Calculated results with some random noise added

approximate HSE06 gives Be on Si's site next to P on Si's site in 4H-SiC (P63mc) (remark: at or just beyond a band edge in HSE06) a position of the +1/0 level above the VBM of -0.47 eV. approximate HSE06 gives a nitrogen atom occupying an oxygen site next to a phosphorus atom occupying a silicon site in α-quartz SiO2 a stabilization energy of the pair in N_O(0) + P_Si(+1) → N_O–P_Si(+1) of 0.43 eV. approximate r2SCAN predicts that Zr(Mo) diffusing via V(Mo) in bcc Mo has an activation energy for migration (in all three dimensions) of 1.67 eV. approximate HSE06 gives the first-neighbour pair formed by a single B atom replacing Ge and the P_Ge substitutional defect in germanium a reaction energy gain for B_Ge(-1) + P_Ge(+1) → B_Ge–P_Ge(0) of 0.52 eV.